ML estimates for materials that may not exist (not calculations)

When S2ICl3O4 in R3m is calculated with ML-r2SCAN+rVV10, the mean electron effective mass is 1.78 electron masses.